- P42/mnm Bi2MgO6(101) on Pa-3 RuS2(100): ML-r2SCAN+rVV10 with HSE06 band edges ΔE_v (Bi2MgO6 relative to RuS2) -0.7 eV
- Cu2HgSiSe4 (010) deposited on Zr (0001): ML-r2SCAN+rVV10 (remark: this method failed a lab check) ideal work of separation 2.7 J/m^2
- amorphous WAlOxNy (W:Al = 84:16, O:N = 88:12): ML-r2SCAN meta-GGA (remark: a learned potential made the glass) form. energy -2.2 eV per atom
- RbYS2 (R-3m): ML-r2SCAN and r2SCAN+rVV10 total (electronic + ionic) dielectric constant 11
- TaN (100)/single-layer SnO junction: ML-r2SCAN+rVV10 with HSE06 band edges (remark: this method failed a lab check) E_c − E_F at the interface 1.5 eV
- Ti2CCl2/single-layer MoSe2 junction: ML-r2SCAN+rVV10 with HSE06 band edges (remark: this method failed a lab check) E_c − E_F at the interface 0.9 eV
- vanadium ruthenium germanide V6RuGe (#200): ML-r2SCAN meta-GGA plasma frequency 3.1 eV
- intermetallic VMo2Rh9 (#123): ML-r2SCAN meta-GGA formation energy -0.3 eV per atom
- Sr6YGaB6O18(0001) slab (#148): ML-r2SCAN meta-GGA γ_surf 1.0 J/m^2
- W (tungsten) (#229), nickel dissolved at low concentration: ML-r2SCAN meta-GGA ΔH_sol (elemental solute reference) 1.3 eV
- Sr3Si2F4(51-2) slab (#15), from the bulk band edges: ML-r2SCAN+rVV10 ionization energy 3.1 eV
- ZrPd3 on 4H-SiC(0001): ML-r2SCAN with HSE06 band edges (remark: this method failed a lab check) E_c − E_F at the interface 1.6 eV
- VNb5Y8SrO28 (#5): ML-r2SCAN meta-GGA total (electronic + ionic) dielectric constant 21
- Au (111)/TaC (001): ML-r2SCAN+rVV10 (remark: this method failed a lab check) ideal work of separation 1.9 J/m^2
- Cu (100)/single-layer WSSe (S side down) junction: ML-r2SCAN+rVV10 unrelaxed work of adhesion 1.0 J/m^2
- Pd (palladium) (#225), gallium dissolved at low concentration: ML-r2SCAN meta-GGA ΔH_sol (elemental solute reference) -2.0 eV